Estimated by a model fitted to DFT

With ML-predicted HSE06, we obtain for a pair made of a Be interstitial defect and a Ga monovacancy in GaN (remark: shallow levels aren't counted) a transition level above valence band (+1/0) of 0.61 eV.